Machine-learning estimates, not calculations

Q: What does ML-estimated r2SCAN+rVV10 give for a body-centered cubic W(110)/chalcopyrite CuInTe$_2$(110) stack (remark: this method failed a lab check: work of separation)?
A: The work of separation per unit area is 2.07 J/m².